Estimated by a model fitted to DFT

Q: What does ML-predicted r²SCAN+rVV10 give for orthorhombic SrSnO3(101) on top of orthorhombic BiInO3(110)?
A: The ideal work of separation (W_sep) is 1.46 J m-2.

Q: What does ML-predicted r²SCAN+rVV10 give for α-Tl(10-11) on top of orthorhombic PtGe2(101)?
A: The ideal work of separation (W_sep) is 1.28 J m-2.

Q: What does ML-predicted r²SCAN+rVV10 give for P63/mmc Nb2AlC(0001) on Fddd BaAu2P4(001) (remark: this method failed a lab check: work of separation)?
A: The ideal work of separation (W_sep) is 3.86 J m-2.

Q: What does ML-predicted r²SCAN+rVV10 give for L12 NbRh3(100) on top of cubic BaO(100) (remark: this method failed a lab check: work of separation)?
A: The ideal work of separation (W_sep) is 2.35 J m-2.

Task: estimate the ML-predicted r²SCAN+rVV10 result for hexagonal Ta2AlC(0001) on top of monoclinic Pt6Si5(001).
Answer: ideal work of separation (W_sep) 4.78 J m-2

Task: estimate the ML-predicted r²SCAN+rVV10 result for I4/mcm Hf2Ge(112) on Im-3m Fe(110).
Answer: ideal work of separation (W_sep) 3.8 J m-2

Task: estimate the ML-predicted r²SCAN+rVV10 result for C15 PrPt2(110) on top of tetragonal WO3(001) (remark: this method failed a lab check: work of separation).
Answer: ideal work of separation (W_sep) 1.9 J m-2

Q: What does ML-predicted r²SCAN+rVV10 give for vacancy-ordered double perovskite Cs2ZrCl6(100) on top of rhombohedral AgScO2(01-12)?
A: The ideal work of separation (W_sep) is 0.23 J m-2.

Q: What does ML-predicted r²SCAN+rVV10 give for Ce(001) on NbSi2(0001) (C40 structure) (remark: this method has passed no lab check, and failed one on pairs that react)?
A: The separation work is 2.96 J m-2.

Q: What does ML-predicted r²SCAN+rVV10 give for hexagonal TiB2(0001) on top of orthorhombic YAlO3(110) (remark: this method failed a lab check: work of separation)?
A: The ideal work of separation (W_sep) is 2.6 J m-2.

Q: What does ML-predicted r²SCAN+rVV10 give for FeB-type ZrGe(001) on top of cubic GaP(110) (remark: this method failed a lab check: work of separation)?
A: The ideal work of separation (W_sep) is 1.4 J m-2.

Q: What does ML-predicted r²SCAN+rVV10 give for P63/mmc SrIn2P2(0001) on P-3m1 MgO2H2(0001)?
A: The ideal work of separation (W_sep) is 0.27 J m-2.